To the reader: each result here is what a machine-learned model estimates the named functional would give, not a calculation or measurement. Some random noise has been added.

ML-predicted HSE06 binding energy (positive if they attract) (between neutral defects) for a vacancy of W next to Y on W's site in 2H-WS2 (P63/mmc): 0.1 eV.
In the case of interstitial Cl at the interface that SiGe (110) forms with V5Si3 (remark: an idealized interface), the interfacial dopant segregation energy from ML-predicted r²SCAN is -2.43 eV.
ML-predicted HSE06 predicts the E_bind for neutral pair from neutral constituents (positive means attraction) for As on Ge's site next to Re on Ge's site in diamond-cubic Ge (Fd-3m) to be 1.3 eV.
Based on ML-predicted HSE06, the binding energy (positive if they attract) (between neutral defects) for the (Hf_Be + P_O) complex in wurtzite beryllium oxide (P6₃mc) is estimated at 5.2 eV.
Turning to an extra Zr atom between lattice sites trapped by the vacancy-dopant cluster SeV in diamond cubic elemental silicon (Fd-3m), the ML-predicted HSE06 attachment energy (one extra neutral interstitial joining a neutral cluster, positive if bound) amounts to 2.79 eV.
For the Hf_i defect at the boundary between Si (110) and a film of Ti (hcp) (remark: an idealized interface), we find the ML-predicted r²SCAN bulk-to-interface segregation energy to be -2.7 eV.
Note that the ML-predicted r²SCAN+rVV10 relaxed separation work for Rh (001) on zircon-type ScPO4 (100) with N at 7.0 atoms per nm² between them (remark: this method failed a lab check: a work of adhesion's change between two substrates) is about 0.80 J/m^2.
This section concerns the Pt (001)/In2O3 (0001) (corundum type) interface after the addition of an amount of S equivalent to 0.95 ML (remark: not checked against measurements), whose work of adhesion (energy per area to part the interface into relaxed surfaces, leaving the impurity where the energy is lower) in ML-predicted r²SCAN is 0.1 J/m^2.
Here the pairing energy (positive means attraction) for neutral defects for the vacancy-Cr pair (V_O–Crᵢ) in theta-Al₂O₃ is given by ML-predicted HSE06 as 3.6 eV.
Turning to an As_Si-Zr_Si pair in diamond cubic silicon (Fd-3m), the ML-predicted HSE06 pairing energy (energy released on pairing) for neutral defects amounts to 1.23 eV.
We consider a substitutional Sn impurity neighboring Ni in an interstitial position in Ge, for which the ML-predicted HSE06 binding energy of the complex (> 0 is attractive) for neutral pair from neutral constituents is 0.10 eV.
